ZnMg2F6 (space group P-31m); ML-r2SCAN+U shifted to the HSE06 gap; Abbe number: 116
SnLi5C2PO3 (space group P2/c); ML-r2SCAN+rVV10 shifted to the HSE06 gap; Abbe number: 12.5
C20H40Ag2Nb2O6S8 (space group P-1); ML-r2SCAN+rVV10 shifted to the HSE06 gap; Abbe number: 15.8
AlH7Os6C3O4 (space group I-4); ML-r2SCAN+rVV10 shifted to the HSE06 gap; Abbe number: 8.5
C14F19IO4 (space group P21); ML-r2SCAN+rVV10 shifted to the HSE06 gap; Abbe number: 36.7
GdAsO4 (space group I41/amd); ML-r2SCAN shifted to the HSE06 gap+SOC; Abbe number: 52.0
BaCoF5 (space group C2/m); ML-r2SCAN+U shifted to the HSE06 gap; Abbe number: 37.5
SrB2Cl6 (space group R3m); ML-r2SCAN+rVV10 shifted to the HSE06 gap; Abbe number: 44.2
BaAg2MnF6 (space group P21/c); ML-r2SCAN shifted to the HSE06 gap; Abbe number: 44.0
Ba3(SeO3)2Cl2 (space group R-3); ML-r2SCAN shifted to the HSE06 gap+SOC; Abbe number: 39.4
K4Cu3MgF12 (space group Cmmm); ML-r2SCAN+U+rVV10 shifted to the HSE06 gap; Abbe number: 40.3
CsRbCeUTe6 (space group Pccm); ML-r2SCAN shifted to the HSE06 gap+SOC; Abbe number: 8.1
CsRbTlIrCl6 (space group Cmc21); ML-r2SCAN+U+rVV10 shifted to the HSE06 gap; Abbe number: 21.9
Li4OCl2 (space group Pmmn); ML-r2SCAN shifted to the HSE06 gap; Abbe number: 49.1
Na6CaH8 (space group Fm-3m); ML-r2SCAN shifted to the HSE06 gap; Abbe number: 20.1
C16H16FIO3 (space group P21); ML-r2SCAN+rVV10 shifted to the HSE06 gap; Abbe number: 26.1
C17Ag20I2O (space group I4/m); ML-r2SCAN+rVV10 shifted to the HSE06 gap; Abbe number: 9.1
TlBiI4 (space group C2/c); ML-r2SCAN+rVV10 shifted to the HSE06 gap; Abbe number: 7.0
TaIn3Te6P2N12 (space group Cm); ML-r2SCAN shifted to the HSE06 gap; Abbe number: 8.6
Cs2LiNbOF5 (space group I4mm); ML-r2SCAN shifted to the HSE06 gap; Abbe number: 51.8
Mg4HfN4 (space group P-1); ML-r2SCAN shifted to the HSE06 gap; Abbe number: 14.6
Ba2FeB6O12 (space group R-3); ML-r2SCAN+U shifted to the HSE06 gap; Abbe number: 60.8
Ca4CdPbSi4O14 (space group P-4); ML-r2SCAN+U shifted to the HSE06 gap; Abbe number: 39.7
SnGePb2Cl2F6 (space group P213); ML-r2SCAN+rVV10 shifted to the HSE06 gap; Abbe number: 21.2
LaCrF6 (space group Fm-3m); ML-r2SCAN+U shifted to the HSE06 gap; Abbe number: 69
RbGdTi2ZnO7 (space group P63/m); ML-r2SCAN shifted to the HSE06 gap; Abbe number: 32.6
Cs6HgF8 (space group R-3c); ML-r2SCAN shifted to the HSE06 gap; Abbe number: 64
Cs2ThSe3 (space group C2/m); ML-r2SCAN+rVV10 shifted to the HSE06 gap; Abbe number: 12.3
CrTiNbO6 (space group P-421m); ML-r2SCAN shifted to the HSE06 gap; Abbe number: 18.5
RbNa3O2 (space group P-4m2); ML-r2SCAN shifted to the HSE06 gap; Abbe number: 17.5
LiH21C20N15 (space group P-1); ML-r2SCAN+rVV10 shifted to the HSE06 gap; Abbe number: 15.5
Zn(BH4)2 (space group I-42d); ML-r2SCAN shifted to the HSE06 gap; Abbe number: 45.3